ML-HSE06 + SOC predicts that the interface of Si$_{1-x}$Ge$_x$ (x = 0.1875) with Ge (substrate: GaP(110)) (remark: this method failed a lab check) has a conduction band offset E$_c$(Ge) − E$_c$(Si$_{0.8125}$Ge$_{0.1875}$) of 0.1 eV.